{"formula": "Fe2VO5(OH)", "sg": "Pmn21", "xc": "ML-r2SCAN, quasi-harmonic to first order", "mean linear thermal expansion at 300 K by r2SCAN [10⁻⁶/K]": 8.7}
{"formula": "Ibam SiSe₂(010)/R3̄ La₄Ti₃O₁₂(0001) stack", "xc": "ML-r2SCAN+rVV10 with HSE06 band edges", "valence offset (film less substrate) [eV]": -0.25}
{"formula": "(303̄1) Ti₃ZnC₂ MAX phase surface", "xc": "ML-RPBE", "adsorption energy of N by RPBE [eV]": -2.02}
{"formula": "(102) CsB₃O₅ surface", "sg": "P2₁2₁2₁, No. 19", "xc": "ML-r²SCAN", "surface energy [J/m2]": 0.51}
{"formula": "Ir(111) deposited on V₂O₅(001)", "xc": "ML-r2SCAN+rVV10", "remark": "this method failed a lab check", "work of separation [J/m²]": 0.81}
{"formula": "K₄Cr₄SnGeO₁₂", "sg": "C2/m, No. 12", "xc": "ML-r2SCAN+U", "predicted band gap [eV]": 3.32}
{"formula": "Fr₈H₅Cl₃", "sg": "R3̄m, No. 166", "xc": "ML-r2SCAN+rVV10", "hole mass [m_e]": 1.77}
{"formula": "Pna21 BeSiN2(010) on I-42d AgAlSe2(101), fit 2", "xc": "ML-r2SCAN+rVV10 with HSE06 band edges", "valence offset (film less substrate) [eV]": -1.68}
{"formula": "Pm3̄m YbHg(100)/Fm3̄m Cu(110) stack", "xc": "ML-r2SCAN+rVV10", "remark": "this method failed a lab check", "work of separation [J/m²]": 2.68}
{"formula": "amorphous Zr30Te70", "xc": "ML-r2SCAN+rVV10", "remark": "a learned potential made the glass", "density [g/cm³]": 5.52}
{"formula": "amorphous Ta46Ge39Zr15 oxide", "xc": "ML-r²SCAN", "remark": "a learned potential made the glass", "static dielectric constant": 12.9}
{"formula": "Cu₃Au(111) deposited on baddeleyite-structured HfO₂(1̄11)", "xc": "ML-r2SCAN+rVV10 with HSE06 band edges", "electron barrier [eV]": 2.10}